Machine-learning estimates, not calculations

At the ML-r2SCAN+rVV10 level, delafossite PtCoO$_{2}$(01$\bar{1}$2) on top of tetragonal Ta$_{4}$N$_{5}$(100) shows a work of separation (WoS) of 2.4 J/m^2.
At the ML-r2SCAN+rVV10 level, β-Li$_{3}$Sb(100) on top of cubic BaSe(100) shows a work of separation (WoS) of 0.83 J/m^2.
At the ML-r2SCAN+rVV10 level, cubic ZrRh$_{3}$(110) on top of α-W(110) shows a work of separation (WoS) of 5.39 J/m^2.
At the ML-r2SCAN+rVV10 level, R-3m RbHoO2(0001) on Cmcm CaSO4(010) shows a work of separation (WoS) of 0.21 J/m^2.
At the ML-r2SCAN+rVV10 level, orthorhombic Pd$_{2}$B(110) on top of rhombohedral BaTiF$_{6}$(11$\bar{2}$0) (remark: this method failed a lab check: work of separation) shows a work of separation (WoS) of 0.44 J/m^2.
At the ML-r2SCAN+rVV10 level, pyrite-type PdAs$_{2}$(111) on top of cubic Mg$_{2}$Sn(111) (remark: this method failed a lab check: work of separation) shows a work of separation (WoS) of 1.6 J/m^2.
According to ML-r2SCAN+rVV10, orthorhombic YF$_{3}$(010) on top of β-Li$_{3}$Sb(100) has a work of separation (WoS) of 0.56 J/m^2.
At the ML-r2SCAN+rVV10 level, cubic ScB$_{12}$(111) on top of hexagonal K$_{3}$Sb(0001) (remark: this method failed a lab check: work of separation) shows a work of separation (WoS) of 1.09 J/m^2.
According to ML-r2SCAN+rVV10, a RuAl(110) coating on Al-ended V$_{2}$AlC(0001) (remark: this method has passed no lab check, and failed one on pairs that react) has an interfacial cleavage energy of 4.03 J/m^2.
According to ML-r2SCAN+rVV10, cubic antiperovskite Na$_{3}$OCl(100) on top of rhombohedral Bi$_{2}$Te$_{3}$(0001) has a work of separation (WoS) of 0.38 J/m^2.
At the ML-r2SCAN+rVV10 level, tetragonal CuMnAs(001) on top of A15 Nb$_{3}$Au(100) shows a work of separation (WoS) of 3.75 J/m^2.
According to ML-r2SCAN+rVV10, Fd-3m LaRu2(100) on P6/mmm VB2(10-11) has a work of separation (WoS) of 3.46 J/m^2.
According to ML-r2SCAN+rVV10, a Pd(001) coating on VSi$_{2}$(11$\bar{2}$1) (remark: this method has passed no lab check, and failed one on pairs that react) has an interfacial cleavage energy of 4.34 J/m^2.
At the ML-r2SCAN+rVV10 level, tetragonal Sn(101) on top of face-centered cubic Rh(110) shows a work of separation (WoS) of 3.91 J/m^2.
According to ML-r2SCAN+rVV10, cubic FeCo(110) on top of rhombohedral perovskite LaCuO$_{3}$(01$\bar{1}$2) has a work of separation (WoS) of 4.18 J/m^2.
At the ML-r2SCAN+rVV10 level, a Sc(0001) coating on B-ended YB$_{2}$(0001) (remark: this method has passed no lab check, and failed one on pairs that react) shows an interfacial cleavage energy of 7.22 J/m^2.
According to ML-r2SCAN+rVV10, an Au(111) coating on Ta$_{2}$O$_{5}$(100) (remark: this method failed a lab check: a work of adhesion's change between two substrates) has an interfacial cleavage energy of 0.59 J/m^2.
At the ML-r2SCAN+rVV10 level, orthorhombic Ag$_{2}$SeO$_{4}$(011) on top of tetragonal CuInSe$_{2}$(110) shows a work of separation (WoS) of 0.85 J/m^2.
According to ML-r2SCAN+rVV10, hexagonal Tl(10-10)/rhombohedral LiCoO2(10-14) (remark: this method failed a lab check: work of separation) has a work of separation (WoS) of 0.76 J/m^2.
According to ML-r2SCAN+rVV10, a Bi(0001) coating on TiB(210) (remark: this method has passed no lab check, and failed one on pairs that react) has an interfacial cleavage energy of 1.34 J/m^2.
According to ML-r2SCAN+rVV10, D03-ordered Fe$_{3}$Al(111) on top of hexagonal Re(0001) has a work of separation (WoS) of 4.21 J/m^2.
At the ML-r2SCAN+rVV10 level, Pm-3m ScPt3(110) on Pm-3m LaMg(110) shows a work of separation (WoS) of 4.59 J/m^2.
At the ML-r2SCAN+rVV10 level, C2/m Sr2Ru3O10(10-1) on Fm-3m CdF2(110) (remark: this method failed a lab check: work of separation) shows a work of separation (WoS) of 1.19 J/m^2.
According to ML-r2SCAN+rVV10, cubic LiZn(100) on top of β-Co(111) has a work of separation (WoS) of 2.58 J/m^2.
According to ML-r2SCAN+rVV10, cubic Rb2PtCl6(111)/trigonal BiPO4(0001) has a work of separation (WoS) of 0.4 J/m^2.
At the ML-r2SCAN+rVV10 level, orthorhombic TiSi(001) on top of hexagonal Hf(0001) shows a work of separation (WoS) of 3.57 J/m^2.
At the ML-r2SCAN+rVV10 level, P63/mmc Ru(10-10) on Pm-3m TmIn3(100) shows a work of separation (WoS) of 3.52 J/m^2.
At the ML-r2SCAN+rVV10 level, anti-ThCr2Si2-type Gd$_{2}$BiO$_{2}$(101) on top of CrB-type NiB(111) shows a work of separation (WoS) of 1.56 J/m^2.
According to ML-r2SCAN+rVV10, trigonal PtSe$_{2}$(0001) on top of cubic PbSe(100) (remark: this method failed a lab check: work of separation) has a work of separation (WoS) of 0.4 J/m^2.
According to ML-r2SCAN+rVV10, cubic Nb$_{3}$Pt(111) on top of orthorhombic InSbS$_{3}$(001) (remark: this method failed a lab check: work of separation) has a work of separation (WoS) of 3.21 J/m^2.
According to ML-r2SCAN+rVV10, Fm-3m Pd(100) on I-4 ZnGa2Te4(001) (remark: this method failed a lab check: work of separation) has a work of separation (WoS) of 2.14 J/m^2.
According to ML-r2SCAN+rVV10, R-3m Bi(0001) on Pm-3m MgAu(111) has a work of separation (WoS) of 0.98 J/m^2.